# Approximate values from a learned model for materials that may not exist (not first-principles results)

With ML-HSE06 on a learned potential's paths, we obtain for In diffusing interstitially in MgInVS4 (Imma, No. 74) (ion charge: 1, path: the easiest) a barrier height for migration of 0.4 eV.
With ML-r2SCAN on a learned potential's paths, we obtain for S diffusing interstitially in chromium disulfide (P2/c, No. 13) (path: the easiest) a barrier height for migration of 0.4 eV.
Calculations on K migration by the interstitial mechanism in KCuHfSeS2 (Cmcm) (charge: 2, path: the easiest) with ML-r2SCAN on a learned potential's paths yield a barrier height for migration of 0.5 eV.
Calculations on Nb migration by the interstitial mechanism in Nb2ZnSnS4 (I-42m) (charge: 1, path: the easiest) with ML-HSE06 on a learned potential's paths yield a barrier height for migration of 1.2 eV.
Calculations on v_Te migration in Si2Ag6GeTe3O18 (P-1, No. 2) (ion charge: 2, path: the easiest) with ML-HSE06 on a learned potential's paths yield a barrier height for migration of 1.9 eV.
Calculations on v_O migration in Lu3ScO6 (Ia-3, No. 206) (ion charge: -2, path: the easiest) with ML-HSE06 on a learned potential's paths yield a barrier height for migration of 1.0 eV.
With ML-HSE06 on a learned potential's paths, we obtain for v_Pa migration in Mg2PaN3 (C2/m, No. 12) (ion charge: 3, path: the easiest) a barrier height for migration of 2.7 eV.
Calculations on Cs diffusing interstitially in Cs2K4At3Br3 (I4/mcm, No. 140) (path: the easiest) with ML-r2SCAN on a learned potential's paths yield a barrier height for migration of 0.1 eV.
Calculations on Cd diffusing interstitially in Cd4YGaO7 (P63/mmc, No. 194) (ion charge: 2, path: the easiest) with ML-HSE06 on a learned potential's paths yield a barrier height for migration of 0.5 eV.
Calculations on Ge diffusing interstitially in CuAl2-type iron digermanide (path: the easiest) with ML-r2SCAN on a learned potential's paths yield a barrier height for migration of 0.2 eV.
With ML-r2SCAN on a learned potential's paths, we obtain for S diffusing interstitially in KInP2S7 (C2, No. 5) (path: the easiest) a barrier height for migration of 0.6 eV.
With ML-HSE06 on a learned potential's paths, we obtain for v_Fe migration in CsNiFeF6 (Imma, No. 74) (ion charge: 1, path: the easiest) a barrier height for migration of 1.5 eV.
With ML-HSE06 on a learned potential's paths, we obtain for v_O migration in Cu23PdO24 (P-1, No. 2) (ion charge: 2, path: the easiest) a barrier height for migration of 1.0 eV.
With ML-r2SCAN on a learned potential's paths, we obtain for Te diffusing interstitially in copper(II) telluride (Fm-3m, No. 225) (path: the easiest) a barrier height for migration of 0.1 eV.
Calculations on v_Al migration in Al6MoO12 (R-3, No. 148) (ion charge: 3, path: the easiest) with ML-HSE06 on a learned potential's paths yield a barrier height for migration of 1.8 eV.
With ML-r2SCAN on a learned potential's paths, we obtain for v_Fe migration in LaZn2Fe9 (R-3m, No. 166) (path: the easiest) a barrier height for migration of 0.8 eV.